Task: estimate the ML-DFT-HSE06 result for VErO₄ in I4₁/a (remark: 4f levels left out).
Answer: estimated band gap 4.3 eV

Task: estimate the ML-DFT-HSE06 result for GaBaNaS₃ in Pnma.
Answer: estimated band gap 3.4 eV

Q: What does ML-DD-r2SCANH with spin-orbit coupling give for GaZnAgSe₃ in Cm?
A: The estimated band gap is 1.3 eV.

Q: What does ML-DFT-HSE06 give for MoZnCsF₆ in Imma?
A: The estimated band gap is 3.8 eV.

Q: What does ML-DFT-HSE06 give for PrDyMoO5 in Pc (remark: 4f levels left out)?
A: The estimated band gap is 1.4 eV.

Q: What does ML-DFT-HSE06 give for Ca₉Si₂GeO₃ in Pnma?
A: The estimated band gap is 0.7 eV.

Task: estimate the ML-DFT-HSE06 result for ZrPr₂K₂O₆ in Pbca (remark: 4f levels left out).
Answer: estimated band gap 5.3 eV

Task: estimate the ML-DD-r2SCANH result for GaCs₃TeAsH₃ in I4mm.
Answer: estimated band gap 3.3 eV

Q: What does ML-DFT-HSE06 give for CrScBr₆ in C2?
A: The estimated band gap is 3.1 eV.

Task: estimate the ML-DFT-HSE06 result for Ti2H6N8O3 in P-1.
Answer: estimated band gap 3.3 eV

Task: estimate the ML-HSE06 with spin-orbit coupling result for Sn₂CdHgLi₄S₈ in P4̄2m.
Answer: estimated band gap 2.7 eV

Task: estimate the ML-DFT-HSE06 result for CuCoTeO6 in Pc.
Answer: estimated band gap 1.9 eV